Ba4Th3TiO12 [Amm2, orthorhombic]; ML-r²SCAN (remark: without LO-TO splitting); highest Γ-point phonon frequency 719 cm-1
YBiMgSe4 [P2/m, monoclinic]; ML-r2SCAN+rVV10 (remark: without LO-TO splitting); highest Γ-point phonon frequency 246 cm-1
K6CaO4 [P63mc]; ML-r²SCAN (remark: without LO-TO splitting); highest Γ-point phonon frequency 428 cm-1
Zr3SnO8 [P-4m2, tetragonal]; ML-r²SCAN (remark: without LO-TO splitting); highest Γ-point phonon frequency 710 cm-1